Neural-network predictions for materials that may not exist (not first-principles results).

ML-HSE06 hybrid DFT run on O19 Pd6 Sr7 (C2/m), (001) slab, from the bulk band edges finished: valence band maximum below the vacuum level = 5.24 eV
an ML model of the study of adsorption in HSE06+D4 (starting from r²SCAN+rVV10's structures) run on Co1 Cu1 Ni2 (P4/mmm), (001) slab finished: CO adsorption energy (HSE06+D4) = -1.77 eV
ML-r2SCAN meta-GGA run on Ir2 Sr3 Zn1 (P2₁/c), (102̄) slab finished: r²SCAN ΔE_ads(H) = -0.84 eV
ML-r2SCAN meta-GGA run on N1 Os1 Si1 (P2₁/c) finished: r2SCAN-calculated ε_inf = 15.9
ML-r²SCAN, quasi-harmonic to first order run on C10 Cr2 Ge1 Ti3 Zr6 (P1) finished: average linear CTE at 300 K (r2SCAN) = 6.3 ppm/°C
ML-r2SCAN meta-GGA run on Mg (P6₃/mmc), Ba at infinite dilution finished: heat of solution ΔH_sol from the pure element = 1.30 eV
ML-r2SCAN meta-GGA run on Hf6NiPtC2 (P3m1) finished: ħω_p = 2.44 eV
ML-r²SCAN with HSE06 band edges run on Be2 Mg1 S3 (Cc), point defect Li_Mg, in the growth that favours it most (remark: further charges may be stable) finished: defect formation energy at mid-gap = -0.22 eV